Estimates for ideal, clean interfaces

{"formula": "TiB(210) (Pnma) on NiB(010) (Cmcm)", "xc": "surrogate r²SCAN+rVV10", "work of separation [J/m²]": 3.69}